# Values estimated by a neural network (not simulated directly)

At the ML-HSE06 hybrid DFT level, ZnIn2Se4 (zinc indium selenide) [P-42c] shows an estimated VBM–CBM gap of 1.82 eV.

According to ML-HSE06 hybrid DFT, VMoS4 [C2/m] has an estimated VBM–CBM gap of 0.00 eV.

According to ML-r2SCAN meta-GGA, AsCuNaSe4Zn [I-4] has a valence-band hole effective mass of 1.43 m_e.

At the ML-r2SCAN meta-GGA level, ZrRh5In2 [I4/mmm] shows a ΔE_f of -0.57 eV/atom.

At the ML-r2SCAN+rVV10 level, bilayer TaSe2 (remark: this method failed a lab check) shows a separation energy per unit area of 0.359 J m-2.

At the ML-r2SCAN meta-GGA level, Ca in Cu at 500 K shows a free energy change per solute atom on segregation from the bulk to grain boundaries of -1.39 eV.

At the ML-r2SCAN+U level, the (112) surface of TiSeO4 [Cmcm] (from the bulk band edges) shows a VBM depth below vacuum of 7.38 eV.

According to ML-r2SCAN meta-GGA, Cu3La4Pd2SiSr [P4/nmm] has a ΔE_f of -0.47 eV/atom.